ML-HSE06, on the structure from r2SCAN+U predicts that C14H15NO2S (P-1) has an optical permittivity ε_opt of 2.84.